Surrogate-model predictions for possibly hypothetical materials (not calculations)

ML-DD-r²SCANH with spin-orbit coupling run on CsCuS4 (P2_12_12_1, orthorhombic) finished: excess of the least direct gap over the band gap by DD-r2SCANH = 0.031 eV